Estimates for ideal, clean interfaces

| crystal | method | W_sep [J/m2] |
|---|---|---|
| MnAs(10-11) (P63/mmc) with a Pd2Si(0001) (P-62m) overlayer | estimated r2SCAN+rVV10 | 2.2 |